| crystal | space group | system | theory | remark | result |
|---|---|---|---|---|---|
| α-In₂Se₃ monolayer (octahedral In down) in contact with Td-WTe₂ | - | - | ML-r²SCAN+rVV10 | - | unrelaxed work of separation W_sep 0.27 J m⁻² |
| Ba₂CaP₂ | Cmc2₁ | lanthanum at the barium position | ML-HSE06 | further charges may be stable | ε(+1/0) − E_v 1.83 eV |
| ThW₂(311) slab | Fd-3m | - | ML-r²SCAN | - | electron work function 3.50 eV |
| Os(0001) bonded to Sc-ended ScB₂(11−21) (aluminium diboride type) | - | - | ML-r²SCAN+rVV10 | this method failed a lab check | ideal work of separation (W_sep) 3.17 J m⁻² |
| Sr2Li4IrPtO9 | P-1 | at 300 K | ML-r²SCAN | - | k_L (no isotope scattering) 2.79 W/(m K) |
| sodium magnesium orthophosphate (NaMgPO₄) | Cmcm | - | ML-r²SCAN, quasi-harmonic to first order | - | r²SCAN orientation-averaged coefficient of linear thermal expansion at 300 K 15.0 10⁻⁶/K |
| CaGaPt₃O₁₂ | R-3m | - | ML-r²SCAN+rVV10 | - | formation enthalpy -0.93 eV atom⁻¹ |
| Pt(001) bonded to CaF₂(110) (fluorite type) | - | - | ML-r²SCAN+rVV10 with HSE06 band edges | - | electron Schottky barrier 5.38 eV |
| Ca₂MnGa₃Sb₄ | P-4m2 | - | ML-HSE06 | - | predicted band gap 0.00 eV |
| Ru₃Pb electrode on amorphous SiO₂ | - | - | ML-r²SCAN | a learned potential made the glass | unrelaxed work of separation 0.08 J m⁻² |
| junction between GaSb and Al₀.₁₂₅Ga₀.₈₇₅As₀.₁₂₅Sb₀.₈₇₅ on GaSb(001) | - | - | ML-HSE06 with spin–orbit coupling | this method failed a lab check | valence-band offset (GaSb minus Al₀.₁₂₅Ga₀.₈₇₅As₀.₁₂₅Sb₀.₈₇₅) 0.08 eV |
| SbHf₄N₃ | P6₃/mmc | - | ML-PBEsol | - | incompressibility 212 GPa |
| CaCr₄Cu₆As₁₀ | I4/mmm | - | ML-r²SCAN | - | formation enthalpy -0.20 eV atom⁻¹ |
| Cd₃(TeO₃)₂Cl₂ | C2/m | - | ML-r²SCAN | without LO-TO splitting | highest-frequency Γ mode without LO–TO splitting 788 cm⁻¹ |
| Pnma BaCu₂Se₂(100) on Fm-3m MgS(100) | - | - | ML-r²SCAN+rVV10 with HSE06 band edges | - | valence-band offset (BaCu₂Se₂ minus MgS) 1.50 eV |
| CaPd₆Sr₄ | P-6m2 | - | ML-r²SCAN | - | shear modulus 22.5 GPa |
| rubidium iodate (RbIO₃) | P2₁2₁2₁ | - | ML-HSE06 | - | predicted band gap 4.69 eV |
| InAsSe₂S₂ | C2 | - | ML-r²SCAN | - | ε_∞ (r2SCAN) 6.27 |
| Zn0.8125Mg0.1875S0.0625Se0.9375/InAs on GaAs(110) | - | - | ML-HSE06 with spin–orbit coupling | this method failed a lab check | valence-band offset (Zn₀.₈₁₂₅Mg₀.₁₈₇₅S₀.₀₆₂₅Se₀.₉₃₇₅ minus InAs) -1.49 eV |
| CuMg2GaS4 | I-42m | Cu vacancy | ML-DD-RSH-CAM | further charges may be stable | ε(0/-1) − E_v 1.09 eV |
| C10H24Mn2O14 | P-1 | - | ML-r²SCAN+rVV10 | - | hole effective mass m_p* 19.0 m_0 |
| P4₁2₁2 SiO₂(001) on R3m InGaZnO₄(11-20) | - | - | ML-r²SCAN+rVV10 with HSE06 band edges | - | valence-band offset (SiO₂ minus InGaZnO₄) -0.96 eV |
| Cd₃CoFe₈O₁₆ | P-4m2 | - | ML-r²SCAN+U | - | formation enthalpy -1.61 eV atom⁻¹ |
| a-Si₃₂.₈Na₁O₆₆.₂ | - | - | ML-r²SCAN+rVV10 | a learned potential made the glass | formation energy -2.97 eV atom⁻¹ |
| LiHgInSb₂ | R3m | - | ML-r²SCAN+rVV10 | - | incompressibility 40.9 GPa |
| amorphous Si59Ba26Ge15 oxide | - | - | ML-r²SCAN | a learned potential made the glass | ε_s 7.6 |
| crystalline Ta₃TiN₄ electrode on amorphous Al₂O₃ | - | - | ML-r²SCAN | a learned potential made the glass | unrelaxed work of separation 0.96 J m⁻² |
| Be2Fe8B6RuW3 | P-31m | - | ML-r²SCAN | - | plasma frequency 2.32 eV |
| Ti₈Cl₅ | P-4m2 | neutral vacancy on the chlorine sublattice, chlorine-rich environment | ML-r²SCAN | - | E_f 3.17 eV |
| amorphous Pb52Ba43Bi5 oxide | - | - | ML-r²SCAN+rVV10 | a learned potential made the glass | density 6.94 g/cc |
| junction between AlAs₁₋ₓPₓ (x = 0.0625) and InₓAl₁₋ₓP (x = 0.6875) on GaAs(001) | - | - | ML-HSE06 with spin–orbit coupling | this method failed a lab check | conduction-band offset (In₀.₆₈₇₅Al₀.₃₁₂₅P minus AlAs₀.₉₃₇₅P₀.₀₆₂₅) 0.16 eV |
| LiGeS3 | P1 | - | ML-HSE06 | - | predicted band gap 2.94 eV |